Estimates for ideal, clean interfaces

crystal, functional, work of separation [J/m²]
RhSi(110) deposited on Cr(110), surrogate r2SCAN+rVV10, 3.75
RuSb2(110) deposited on HfSe2(0001), surrogate r2SCAN+rVV10, 0.33
Ni(110) deposited on Ta2Ni(110), surrogate r2SCAN+rVV10, 5.39
SrS(100) deposited on AgI(100), surrogate r2SCAN+rVV10, 0.52